Task: estimate the ML-r2SCAN+U result for the (011̄2) surface plane of K₂SnTeO₆ [R3, #146].
Answer: VBM depth below vacuum 5.1 eV